Within ML-r2SCAN+U, Ba2MnF6 in P-1 is found to have an A_U of 0.6.
The (100) surface plane of tetragonal LaOF (lanthanum oxyfluoride) in P4/nmm (from the bulk band edges) was studied in ML-r²SCAN, where its electron affinity (EA) equals 0.0 eV.
Within ML-r²SCAN, hexagonal Au14Ba5P6Pd2Sr3 in P-6m2 is found to have a quasi-static Q_LSPR (−ε_1/ε_2) at 633 nm of 0.0.
NaPH4 in Cmcm was studied in ML-r²SCAN, where its ρ equals 1.3 g/cm³.
Li13Pd5 in P-3m1 was studied in ML-r²SCAN, where its ε_2 at 1.25 eV excluding the intraband (Drude) term equals 20.
Within ML-r²SCAN, hexagonal plutonium ruthenium boride PuRu3B2 in P6/mmm is found to have an ε_2 at 1 eV excluding the intraband (Drude) term of 45.
Within ML-r2SCAN + spin-orbit coupling, triclinic barium strontium zirconium oxide BaSr3Zr8O20 in P-1 is found to have a linear spin-splitting coefficient of the conduction band of 0.000 eV Å.
CsZr12Si12Te8Se4Cl in Cmmm was studied in ML-r2SCAN+rVV10, where its V/N equals 23 Å³ per atom.